Output of a DFT surrogate for known or invented materials (not calculations):

AgC10N2H6Cl4Br2 (P-1, #2) was studied in ML-r2SCAN+rVV10, where its electron effective mass equals 6.6 mₑ.
Within ML-DFT (r2SCAN), Sc2ZrZn (Imm2, #44) is found to have a bulk modulus B0 of 77 GPa.
the tin (100)/platinum disulfide monolayer junction was studied in ML-r2SCAN+rVV10, where its rigid work of separation equals 0.49 J m-2.
Within ML-r2SCAN+rVV10, cubic sodium bromide (110)/hexagonal ruthenium (10-11) (remark: this method failed a lab check) is found to have a work of interfacial separation of 0.97 J m-2.
A (0 1 0)-oriented surface of Y2Sn2S7 (C2/m, #12) (from the bulk band edges) was studied in ML-hybrid DFT (HSE06), where its ionisation energy equals 6.54 eV.
Within ML-DFT (r2SCAN), Mg2InSbO6 (R3, #146) (temp. 300 K) is found to have an isotopically pure lattice thermal conductivity of 11.8 W/m-K.
Sc2Hf3O3 (P6_3/mmc, #194) was studied in ML-DFT (r2SCAN), where its bulk modulus B0 equals 170 GPa.
V(O) in BaLa2O4 (Cmc2_1, #36) was studied in ML-r2SCAN with HSE06 band edges (remark: further charges may be stable), where its transition level ε(+/0) measured from the VBM equals 4.21 eV.